Machine-learning estimates for real and hypothetical materials (not calculations)

Crystal  Space group  Functional  Modulus of rigidity [GPa]
YGaCo3SnO  P3m1  ML-r2SCAN  51
Ca2Mn4V2O13  P-1  ML-r2SCAN+U  44.3